Every entry in this file is a machine-learned estimate of what the listed functional would return, not a calculated or measured result. Some random noise has been added.

The ML-predicted HSE06 number for the defect binding energy (pair and separate parts all uncharged, positive means bound) of the 1NN complex of an adsorbed Ta atom with B substituting for W in monolayer WSe2 is 4.73 eV.
We consider one Al atom in place of a host Ga atom and interstitial Hf on neighbouring sites in β-Ga2O3, for which the ML-predicted HSE06 pairing energy (isolated neutral defects minus neutral pair, positive if bound) is 0.7 eV.
The predicted association energy (energy released on pairing, with all species neutral) for the nearest-neighbour configuration of the O vacancy and Ga on the Be sublattice in wurtzite BeO, using ML-predicted HSE06, is 1.3 eV.
Question: For the Ag interstitial taken up by a vacant As site in In0.5Ga0.5As, with In and Ga in alternate (001) planes (the real alloy is mostly random), what is the pair binding energy (neutral charge states, negative if unbound) in ML-predicted HSE06? Answer: 1.6 eV.
Using ML-predicted HSE06, we find that the neutral-pair binding energy (positive when the pair is more stable than its separate neutral parts) for the Ba-on-Cu substitution paired with substitutional Bi on the O site at nearest-neighbour distance in cuprite Cu2O is 0.3 eV.
Based on ML-predicted HSE06, the defect-pair binding energy (all species neutral, positive for attraction) for substitutional Cl on the Sb site and a single Si atom replacing Ga side by side in zinc-blende GaSb is estimated at 0.1 eV.
What does ML-predicted HSE06 give for the pair stabilization energy (energy saved by combining two neutral defects into a neutral complex) of β-Si3N4 containing substitutional S on the N site and the N monovacancy as nearest neighbours? 1.86 eV.
